Rough figures, taken from calculations and perturbed at random

When an Al substitutional on Ga next to a P substitutional on N in gallium nitride (GaN) is calculated with approximate HSE06, the binding energy (positive if they attract) (between neutral defects) is -0.22 eV.
We ran approximate HSE06 on substitutional B next to substitutional Te in Si and found that its binding energy (positive if they attract) (B_Si(-1) + Te_Si(+1) → B_Si–Te_Si(0)) is 1.06 eV.
When a Ba substitutional on Hf next to a Sc substitutional on Hf in baddeleyite-type HfO2 is calculated with approximate HSE06 (remark: the host may rearrange around Ba_Hf–Sc_Hf(0); the host may rearrange around Ba_Hf(+1); a lower state of Ba_Hf(+1) may be missing; the host may rearrange around Sc_Hf(+1)), the binding energy (positive if they attract) (Fermi level at the host's own trapped hole's level) is 0.36 eV.
We ran approximate HSE06 on a B substitutional on C next to a P substitutional on Si in zinc blende SiC and found that its binding energy (positive if they attract) (Fermi level at the conduction band's bottom) is 1.2 eV.
When a C substitutional on O next to a C substitutional on O in alpha-Al2O3 is calculated with approximate HSE06 (remark: a level of C_O–C_O may be missing), the binding energy (positive if they attract) (C_O(-1) + C_O(-1) → C_O–C_O(-2)) is 1.4 eV.
When a F substitutional on S next to a W substitutional on Mo in molybdenite (MoS2) (P63/mmc) is calculated with approximate HSE06, the binding energy (positive if they attract) (F_S(0) + W_Mo(0) → F_S–W_Mo(0)) is 0.31 eV.
We ran approximate HSE06 on a La substitutional on Zr next to an Y substitutional on Hf in monoclinic ordered Hf0.5Zr0.5O2 (Pc) (ordered alloy structure) and found that its binding energy (positive if they attract) (La_Zr(-1) + Y_Hf(-1) → La_Zr–Y_Hf(-2)) is -0.35 eV.